Approximate values from a learned model (not simulated directly)

ML-DFT-r2SCAN run on Co [Fm-3m], dilute Mo solute finished: solution energy E_sol (elemental solute reference) = 0.6 eV
ML-r²SCAN+rVV10 run on rhombohedral Bi [R-3m, no. 166], Ru at infinite dilution finished: solution energy E_sol (elemental solute reference) = 2.4 eV
ML-DFT-r2SCAN run on face-centered cubic Ag, Fe at infinite dilution finished: solution energy E_sol (elemental solute reference) = 1.2 eV
ML-r²SCAN+rVV10 run on rhombohedral Sb [R-3m, no. 166], Mn at infinite dilution finished: solution energy E_sol (elemental solute reference) = 0.6 eV